A fitted model's guesses:

AlAuPdZr (F$\bar{4}$3m); ML-r2SCAN; imaginary dielectric function ε$_{2}$ (interband only) at 0.5 eV 19.3
Mg2SrNaPd (P4/mmm); ML-r2SCAN; imaginary dielectric function ε$_{2}$ (interband only) at 0.5 eV 46
PtRh$_{2}$As$_{2}$ (Cmc2$_{1}$); ML-r2SCAN; imaginary dielectric function ε$_{2}$ (interband only) at 0.5 eV 50
ScCa$_{3}$O (Pm$\bar{3}$m); ML-r2SCAN; imaginary dielectric function ε$_{2}$ (interband only) at 0.5 eV 36.3
Ca$_{4}$IrSr (Pmma); ML-r2SCAN; imaginary dielectric function ε$_{2}$ (interband only) at 0.5 eV 60
Ga$_{3}$CuCa$_{2}$ (R$\bar{3}$m); ML-r2SCAN; imaginary dielectric function ε$_{2}$ (interband only) at 0.5 eV 57
GaMo$_{3}$ (P4/mmm); ML-r2SCAN; imaginary dielectric function ε$_{2}$ (interband only) at 0.5 eV 47
NiSrSb (C2/m); ML-r2SCAN+rVV10; imaginary dielectric function ε$_{2}$ (interband only) at 0.5 eV 15.8
Al$_{5}$Y (Cmmm); ML-r2SCAN; imaginary dielectric function ε$_{2}$ (interband only) at 0.5 eV 91
In$_{9}$Hf$_{3}$Mg (C2/m); ML-r2SCAN; imaginary dielectric function ε$_{2}$ (interband only) at 0.5 eV 77
In$_{2}$Cu$_{2}$La (I4/mmm); ML-r2SCAN; imaginary dielectric function ε$_{2}$ (interband only) at 0.5 eV 44.6
Hf$_{4}$C$_{2}$As (Cmcm); ML-r2SCAN; imaginary dielectric function ε$_{2}$ (interband only) at 0.5 eV 47
Sn$_{5}$Se$_{9}$ (P4); ML-r2SCAN+rVV10; imaginary dielectric function ε$_{2}$ (interband only) at 0.5 eV 5.3
AuZn$_{6}$Pd$_{5}$ (Immm); ML-r2SCAN; imaginary dielectric function ε$_{2}$ (interband only) at 0.5 eV 47
Zn$_{3}$CuZr (P2$_{1}$/m); ML-r2SCAN; imaginary dielectric function ε$_{2}$ (interband only) at 0.5 eV 73
Mn$_{14}$TaHf (Cmmm); ML-r2SCAN; imaginary dielectric function ε$_{2}$ (interband only) at 0.5 eV 55